Surrogate-model predictions

{"formula": "orthorhombic platinum digermanide (101)/cubic silver (110)", "xc": "estimated r2SCAN+rVV10", "ideal work of separation (W_sep) [J/m^2]": 1.83}
{"formula": "Cu(001) on LaOBr(001) (matlockite structure)", "xc": "estimated r2SCAN+rVV10", "remark": "this method failed a lab check: a work of adhesion's change between two substrates", "separation work [J/m^2]": 0.45}
{"formula": "hexagonal ruthenium (10-11)/tetragonal TiAlN₂ (001) [rock salt (100)]", "xc": "estimated r2SCAN+rVV10", "ideal work of separation (W_sep) [J/m^2]": 3.83}
{"formula": "cubic cobalt aluminide (110)/tetragonal Ir₃Si (110)", "xc": "estimated r2SCAN+rVV10", "ideal work of separation (W_sep) [J/m^2]": 4.92}
{"formula": "P63/mmc Zr(0001) on Cmce Ga(111)", "xc": "estimated r2SCAN+rVV10", "ideal work of separation (W_sep) [J/m^2]": 3.11}
{"formula": "tetragonal CZTS (100)/tetragonal CuBSe₂ (101)", "xc": "estimated r2SCAN+rVV10", "ideal work of separation (W_sep) [J/m^2]": 1.17}
{"formula": "hexagonal PtSn (10-11)/rhombohedral RbLuSe₂ (11-20)", "xc": "estimated r2SCAN+rVV10", "remark": "this method failed a lab check: work of separation", "ideal work of separation (W_sep) [J/m^2]": 1.19}
{"formula": "P4/mmm K2PdCl4(001) on Pnnm OsSb2(101)", "xc": "estimated r2SCAN+rVV10", "ideal work of separation (W_sep) [J/m^2]": 0.34}
{"formula": "Cmc21 Zn2PN3(100) on F-43m GaP(110)", "xc": "estimated r2SCAN+rVV10", "ideal work of separation (W_sep) [J/m^2]": 0.99}
{"formula": "tetragonal Zr₃Te (110)/cubic ScRh₃ (110)", "xc": "estimated r2SCAN+rVV10", "ideal work of separation (W_sep) [J/m^2]": 5.53}
{"formula": "cubic SrMg (100)/cubic lithium bromide (100)", "xc": "estimated r2SCAN+rVV10", "remark": "this method failed a lab check: work of separation", "ideal work of separation (W_sep) [J/m^2]": 0.35}
{"formula": "P63/mmc TaS2(0001) on Fddd SrN6(113)", "xc": "estimated r2SCAN+rVV10", "remark": "this method failed a lab check: work of separation", "ideal work of separation (W_sep) [J/m^2]": 0.33}
{"formula": "P-3m1 Ba5Nb4O15(0001) on Fd-3m Mg2GeO4(111)", "xc": "estimated r2SCAN+rVV10", "ideal work of separation (W_sep) [J/m^2]": 1.96}
{"formula": "cubic Nb₃Au (111)/tetragonal CuMnAs (100)", "xc": "estimated r2SCAN+rVV10", "ideal work of separation (W_sep) [J/m^2]": 3.25}
{"formula": "orthorhombic zirconium pentatelluride (021)/cubic rhodium silicide (110)", "xc": "estimated r2SCAN+rVV10", "ideal work of separation (W_sep) [J/m^2]": 0.99}
{"formula": "cubic niobium-germanium (100)/orthorhombic indium phosphate (011)", "xc": "estimated r2SCAN+rVV10", "remark": "this method failed a lab check: work of separation", "ideal work of separation (W_sep) [J/m^2]": 2.67}